Approximate values: calculated results with some random noise added.

For ZrO₂ covered by Ir₃Si (remark: a learned potential made the glass), the unrelaxed work of adhesion at the approximate r²SCAN level of theory is 2.0 J/m^2.
The short answer is that the approximate HSE energy of segregation to the interface from within In₀.₂₅Ga₀.₇₅N for interfacial Mg occupying Ga or In lattice sites in the In₀.₂₅Ga₀.₇₅N/GaN(0001) heterostructure (sheet concentration of 2.85×10¹⁴ atoms/cm²) is about 0.0 eV.
The approximate HSE value of the VBO (Si₀.₇₅Ge₀.₂₅ relative to Si) for the Si₀.₇₅Ge₀.₂₅/Si(001) interface (remark: the alloy is an ordered stand-in) is about 0.26 eV.
The approximate HSE prediction for the E_b (Hf_Al¹⁺ + N_O⁰ -> (Hf_Al-N_O)¹⁺, energy cost of separating the pair) of the Hf–N complex (Hf_Al–N_O) in θ-Al₂O₃ is about -0.59 eV.
